Formula	Symmetry	System	Theory	Adsorption energy of H by r2SCAN [eV]
Cr2IrP2	Pnnm	(221) surface	ML-r2SCAN	-0.66